Values estimated by a neural network for real and hypothetical materials:

- Ca3Ru2S7 (Cmc21): ML-r²SCAN+U vibrational free energy F_vib at T = 600 K -115 meV atom⁻¹
- HgGeF6 (P42/m): ML-r²SCAN vibrational free energy F_vib at T = 600 K -97 meV atom⁻¹
- IrSF (R3m): ML-r²SCAN+rVV10 vibrational free energy F_vib at T = 600 K -94 meV atom⁻¹
- Sr2NBr (R-3m): ML-r²SCAN+rVV10 vibrational free energy F_vib at T = 600 K -164 meV atom⁻¹
- Zn3InAlN4 (P3m1): ML-r²SCAN vibrational free energy F_vib at T = 600 K -53 meV atom⁻¹
- KNaLaTaO5 (P4/nmm): ML-r²SCAN vibrational free energy F_vib at T = 600 K -85 meV atom⁻¹
- TlNiCl3 (P63/mmc): ML-r²SCAN+U vibrational free energy F_vib at T = 600 K -201 meV atom⁻¹
- CH5PO3N2 (P-1): ML-r²SCAN+rVV10 vibrational free energy F_vib at T = 600 K 130 meV atom⁻¹